Learned estimates of DFT results for real and hypothetical materials

Crystal	Method	Result
CaS(100) covered by MgF2(110)	ML-r2SCAN+rVV10 with HSE06 band edges	VBM of MgF2 relative to CaS -5.35 eV
SnO2(100) covered by trigonal GeO2(10-11)	ML-r2SCAN+rVV10 with HSE06 band edges	VBM of GeO2 relative to SnO2 -0.46 eV
Sr4As2O(001) covered by AgCoO2(10-10)	ML-r2SCAN+rVV10 with HSE06 band edges	VBM of AgCoO2 relative to Sr4As2O -1.58 eV
Y2SiO5(10-1) covered by Ca3AsN(110)	ML-r2SCAN+rVV10 with HSE06 band edges	VBM of Ca3AsN relative to Y2SiO5 4.63 eV
P-3m1 BaMg2As2(0001) on P63mc ZnS(0001)B [4H polytype]	ML-r2SCAN+rVV10 with HSE06 band edges	VBM of BaMg2As2 relative to ZnS 1.17 eV
P42/mnm SnO2(101) on P-3m1 SnSe2(0001), fit 2	ML-r2SCAN+rVV10 with HSE06 band edges	VBM of SnO2 relative to SnSe2 -1.66 eV
BaTe3(001) covered by BeO2H2(001)	ML-r2SCAN+rVV10 with HSE06 band edges	VBM of BeO2H2 relative to BaTe3 -3.16 eV
SnS2(0001) covered by RbF(100)	ML-r2SCAN+rVV10 with HSE06 band edges	VBM of RbF relative to SnS2 -0.27 eV